# Predictions of a model fitted to DFT for possibly hypothetical materials

With ML-r²SCAN, we obtain for Ir in Ti at 900 K a ΔG_seg at grain boundaries of -0.52 eV.
Calculations on chromium substituting for gallium (CrGa) in Ga4SnO7 (Pmn21, no. 31) with ML-r²SCAN with HSE06 band edges (remark: further charges may be stable) yield a trap level E_t − E_v (0/1+) of 1.58 eV.
With ML-r²SCAN+rVV10 with HSE06 band edges, we obtain for orthorhombic Sb2S3 (100) on an α-SnWO4 (010) substrate a valence band offset (film relative to the substrate) of -0.20 eV.
Calculations on a (110)-oriented surface of Zn3SnO5 (Pmc21, no. 26) (from the bulk band edges) with ML-HSE06 yield an ionisation energy of 7.28 eV.